These calculated values have been blurred a little, so none is exact

With approximate HSE06, we obtain for Cu at an interstitial site and Ba occupying one Hf site side by side in monoclinic HfO2 (P21/c) a ε(0/-1) above the valence band maximum of 3 eV.